# Values estimated by a neural network for known or invented materials (not first-principles results)

formula, space group, theory, ε2 at 3 eV excluding the intraband (Drude) term
NiTeIrRh, No. 221, ML-DFT-r2SCAN, 16.0
Se3Pt2Ge3, No. 45, ML-DFT-r2SCAN, 17.6
ErMg2, No. 11, ML-DFT-r2SCAN, 9.7
ZrMnRh4Zn2, No. 123, ML-DFT-r2SCAN, 17.7
ordered PrSb0.5As0.5, No. 129, ML-r²SCAN+rVV10, 10.9
Ca2SrRu, No. 65, ML-r²SCAN+rVV10, 5.70
Ba3Cu2Ga7, No. 166, ML-DFT-r2SCAN, 11.5
YAgGe, No. 186, ML-DFT-r2SCAN, 13.4
Ti6TaAl5, No. 65, ML-DFT-r2SCAN, 15.0
Ti3Ni3Pd2, No. 8, ML-DFT-r2SCAN, 24.2
Sc2Ti6GeRh6Au3, P63/mmc, ML-DFT-r2SCAN, 19.2
ZnGaAl, No. 129, ML-r²SCAN+rVV10, 9.4
Sr2Ir7In, No. 166, ML-DFT-r2SCAN, 14.0
Ba2Cu4AsP3, No. 115, ML-DFT-r2SCAN, 10.9
CaRh3SnGe, Pmn21, ML-DFT-r2SCAN, 9.0
Y3ThGa3Pt4, No. 111, ML-DFT-r2SCAN, 11.0
Ba2AuAl6Ge4, No. 166, ML-DFT-r2SCAN, 19.5
InSn2As4Rh9W2, No. 65, ML-DFT-r2SCAN, 16.8
Hf4AgBiH4, No. 12, ML-DFT-r2SCAN, 12.4
AuSiTe2, Pmm2, ML-r²SCAN+rVV10, 15.4
Ba2Lu9NiPd3, No. 62, ML-DFT-r2SCAN, 8.7
Ba6AsS4, No. 63, ML-r²SCAN+rVV10, 2.27
Hf2IrZn, No. 1, ML-DFT-r2SCAN, 13.8
La4AsCoSe2, No. 10, ML-r²SCAN+rVV10, 8.7
Sb2MgRh4Ga, No. 166, ML-DFT-r2SCAN, 12.0
NaVGaMo9N13, C2/m, ML-DFT-r2SCAN, 14.1
La3Co3Sn2Ir2Rh8, No. 160, ML-DFT-r2SCAN, 14.9
MnHfAuN, R3m, ML-DFT-r2SCAN, 10.9
Bi2OOs, No. 15, ML-DFT-r2SCAN, 14.9
ordered Ba1.5Ca1.5Zn4, No. 71, ML-DFT-r2SCAN, 5.29
Nb3NAs, No. 63, ML-DFT-r2SCAN, 15.7
Cr2CAs, No. 166, ML-DFT-r2SCAN, 15.9